ML-r2SCAN gives CaGe6Zn2 in C2/m a maximum plasma energy ħω_p of 2.2 eV.
ML-r2SCAN predicts that CaScOsPt in P4mm has a bulk modulus B of 108 GPa.
ML-r2SCAN gives Au3Zn4In in Pmma a density of states at the Fermi level of 0.25 per eV per atom.
ML-r2SCAN+rVV10 predicts that a film of CaAg (001) [Cmcm] on TiC (100) [Fm-3m], coincidence cell 2 has a work function of CaAg minus that of TiC of -1.4 eV.
ML-r2SCAN predicts that Pt2Ir4SnAs3 in P-4m2 has an interband contribution to ε2 at 1.5 eV of 24.
ML-r2SCAN gives Zr5Si3S in P63/mcm a product of bulk resistivity and mean free path (ρ0λ) along the optimal axis of 21 ×10⁻¹⁶ Ω m².
ML-r2SCAN+rVV10 predicts that BeTiSe2S in P4/mmm has a real part of the relative permittivity at 633 nm of 5.
ML-r2SCAN predicts that Rb2UAs2O9 in Pmmn has a DOS effective mass m*_DOS (holes) of 10 mₑ.
ML-r2SCAN predicts that Hf4MoAg3 in P4/mmm has a σ_abs/V for a small spherical nanoparticle in water at λ = 400–700 nm of 17 μm²/μm³.
ML-r2SCAN gives Al2(SeO4)3 in R-3 (temp. 300 K) a CV of 2.2 MJ/(m³ K).
ML-r2SCAN predicts that Mn3HfAl2 in P4mm has a lowest plasmon energy ħω_pl of 17 eV.
ML-r2SCAN gives Sr12Ag6Al in Im-3 (remark: probably metallic, and in good metals electrons carry most of the heat) a minimum lattice thermal conductivity κ_min of 0.30 W/(m K).